Estimates for ideal, clean interfaces

P6/mmm LaGa2 (10-12) on Im-3m Na (110) by ML-estimated r2SCAN+rVV10 => work of interfacial separation 1.2 J/m2